ZrTiO4 in P2/c, interstitial H
functional: ML-DD-RSH-CAM
remark: further charges may be stable
(0/−) defect level above the top of the valence band: 5.0 eV

Nb3Cu2Bi2 in I4/mmm, Bi migration by the vacancy mechanism, charge: 2, path: the easiest
functional: ML-HSE06 on a learned potential's paths
diffusion barrier: 1.1 eV

Ca9In3N4O6 in #10
functional: ML-r2SCAN+D4
shear elastic modulus: 62 GPa

orthorhombic V3B4(001) contact to orthorhombic SrCaSn(001)
functional: ML-r2SCAN+rVV10 with HSE06 band edges
remark: this method failed a lab check
E_c − E_F at the interface: 0.3 eV

Hf2Au2C2O2N in R-3m
functional: ML-r²SCAN
bulk modulus B: 180 GPa

stack with Ta oxide between amorphous SiO2 and amorphous HfO2 at a coverage of 3.6×10¹⁴ cations/cm²
functional: ML-r²SCAN
remark: a learned potential made the glass; this method failed a lab check; the HfO2 is largely crystalline
V_t shift: -0.22 V

Mg2ZrO4 in #55
functional: ML-r²SCAN
remark: without LO-TO splitting
highest-frequency Γ mode without LO–TO splitting: 704 cm^-1

Ti2CoNi5 in #55
functional: ML-r²SCAN
Drude plasma energy ħΩ_p: 2.7 eV